Estimates for ideal, clean interfaces

* fcc Al(111) grown on fcc Ni(100): estimated r²SCAN+rVV10 interfacial work of separation 4.7 J m-2
* rhombohedral PrAlO3(11-20) grown on α-Ge3N4(10-10): estimated r²SCAN+rVV10 interfacial work of separation 2.1 J m-2
* tetragonal Sn(110) grown on C40 NbGe2(0001): estimated r²SCAN+rVV10 interfacial work of separation 1.9 J m-2
* P63/mmc Hf3Al3C5(0001) on Fd-3m LaPt2(100): estimated r²SCAN+rVV10 interfacial work of separation 3.2 J m-2